Machine-learning estimates, not calculations

{"compound": "SiC", "system": "Sn_Si bound to a nearest-neighbour Si vacancy carrying total charge 0, 3C", "method": "estimated r2SCAN", "migration barrier [eV]": 5.57}
{"compound": "litharge-type SnO", "system": "+3 state of interstitial Cr", "method": "surrogate r2SCAN", "long-range migration barrier [eV]": 1}
{"compound": "zinc-blende AlAs", "system": "Ga_Al–V_Al pair carrying total charge -3", "method": "ML-predicted r2SCAN", "hopping barrier for long-range diffusion [eV]": 2}
{"compound": "germanium", "system": "mobile interstitial Si in charge state 0", "method": "surrogate r2SCAN", "long-range migration barrier [eV]": 0.64}
{"compound": "zinc-blende CdTe", "system": "Hf in interstitial configuration in charge state +2", "method": "estimated r2SCAN", "diffusion barrier [eV]": 1.12}
{"compound": "TiSi2", "space_group": "Fddd", "system": "Co_Si bound to a nearest-neighbour Si vacancy, C54", "method": "surrogate r2SCAN", "energy barrier for diffusion (excluding formation) [eV]": 1.16}
{"compound": "CoSi2", "space_group": "Fm-3m", "system": "Te substituting Si and migrating via a Si vacancy, fluorite-type", "method": "ML-predicted r2SCAN", "migration enthalpy [eV]": 2.22}
{"compound": "Cu2O", "system": "Si(i) in the 0 charge state, cuprite", "method": "surrogate r2SCAN", "hopping barrier for long-range diffusion [eV]": 0.61}
{"compound": "LaAlO3", "space_group": "R-3c", "system": "Co migration by the interstitial mechanism, rhombohedral, charge +3", "method": "ML-estimated r2SCAN", "hopping barrier for long-range diffusion [eV]": 2.66}
{"compound": "zinc-blende ZnS", "system": "Co atom at an interstitial site in charge state +3", "method": "estimated r2SCAN", "migration enthalpy [eV]": 1.14}
{"compound": "orthorhombic Si2N2O", "system": "Ru atom at an interstitial site carrying total charge 0", "method": "ML-r2SCAN", "hopping barrier for long-range diffusion [eV]": 0.72}
{"compound": "bixbyite In2O3", "system": "diffusing H interstitials with charge +1", "method": "estimated HSE06", "long-range migration barrier [eV]": 1}
{"compound": "TiO2", "space_group": "I41/amd", "system": "F_O-V_O pair in charge state +3, anatase", "method": "ML-HSE06", "migration barrier [eV]": 1.25}
{"compound": "GaP", "space_group": "F-43m", "system": "+1 state of interstitial Co atoms, zinc-blende", "method": "estimated HSE06", "hopping barrier for long-range diffusion [eV]": 0.73}
{"compound": "ZrN", "system": "Mg_N–V_N complex, rock-salt", "method": "estimated r2SCAN", "kinetic barrier to long-range diffusion [eV]": 3.76}
{"compound": "ZrO2", "system": "Sr(i) in charge state +2, tetragonal", "method": "estimated HSE06", "migration barrier [eV]": 2}